Output of a DFT surrogate for real and hypothetical materials (not first-principles results).

With ML-r²SCAN, we obtain for monoclinic Na2 O7 S2(100) (C2/c) an E_vac − E_VBM of 7.64 eV.

Calculations on the (110) surface of ZnSiN2 (Pmc21) with ML-r²SCAN yield an E_vac − E_VBM of 5.60 eV.

With ML-r²SCAN, we obtain for rhombohedral Al1 P3 Sr3(01-18) (R-3c) an E_vac − E_VBM of 3.25 eV.

Calculations on orthorhombic Ba3 O9 Sb2 Sn3(001) (Pbcm) with ML-r²SCAN yield an E_vac − E_VBM of 4.59 eV.

With ML-r²SCAN+rVV10, we obtain for orthorhombic Lu2 O4 Sn1(111) (Pmmn) an E_vac − E_VBM of 4.63 eV.

Calculations on triclinic C15H8Br2O3(010) (P-1) with ML-r²SCAN+rVV10 yield an E_vac − E_VBM of 5.53 eV.

Calculations on hexagonal Mg1 N2 Zr1(0001) (P63/mmc) with ML-GGA-PBEsol yield an E_vac − E_VBM of 3.46 eV.

Calculations on monoclinic H3 K5 O18 S5 Y2(101) (C2/m) with ML-r²SCAN yield an E_vac − E_VBM of 5.70 eV.

Calculations on trigonal Al1 Ge1 P1(11-20) (P3m1) with ML-r²SCAN yield an E_vac − E_VBM of 5.20 eV.

Calculations on monoclinic Ga1 O4 Ru1(11-1) (P2/c) with ML-r²SCAN yield an E_vac − E_VBM of 6.67 eV.

Calculations on trigonal Ba2 Sc2 Se5(10-11) (P-3m1) with ML-r²SCAN yield an E_vac − E_VBM of 4.88 eV.

Calculations on the (11-20) surface of Rb4MgF6 (R-3c) with ML-r²SCAN+rVV10 yield an E_vac − E_VBM of 6.18 eV.

Calculations on tetragonal Li2 Lu2 O5 S2 Sr3(105) (I4/mmm) with ML-r²SCAN yield an E_vac − E_VBM of 3.77 eV.

Calculations on orthorhombic ordered MgHf0.5Ti0.5N2(010) (Pmn21) with ML-r²SCAN yield an E_vac − E_VBM of 4.73 eV.

With ML-r²SCAN, we obtain for hexagonal Be1 Na6 O4(10-10) (P63mc) an E_vac − E_VBM of 2.40 eV.

Calculations on the (010) surface of Hf3Mg2Zn4WN10 (Pc) with ML-r²SCAN+rVV10 yield an E_vac − E_VBM of 4.62 eV.

Calculations on triclinic Mo1 O3(1-14) (P1) with ML-r²SCAN+U yield an E_vac − E_VBM of 8.30 eV.

With ML-r²SCAN+rVV10, we obtain for orthorhombic Ge1 Sc2 Se5(010) (Imm2) an E_vac − E_VBM of 6.10 eV.

With ML-r²SCAN+rVV10, we obtain for the (20-1) surface of Al5In5Sb8P2 (C2) an E_vac − E_VBM of 5.01 eV.

Calculations on tetragonal As1 Ga2 Li1 S2(114) (I-4m2) with ML-r²SCAN+rVV10 yield an E_vac − E_VBM of 5.67 eV.

With ML-r²SCAN+rVV10, we obtain for the (111) surface of In2Ge2O7 (Fd-3m) an E_vac − E_VBM of 7.06 eV.

With ML-r²SCAN+U+rVV10, we obtain for orthorhombic Cs1 O7 Tc1 W1(010) (Pmn21) an E_vac − E_VBM of 6.82 eV.

With ML-r²SCAN, we obtain for tetragonal Al4 As3 Cu1 Te2(001) (I-4m2) an E_vac − E_VBM of 5.26 eV.

Calculations on the (11-23) surface of Mg3Be4ON4 (R-3m) with ML-r²SCAN yield an E_vac − E_VBM of 4.15 eV.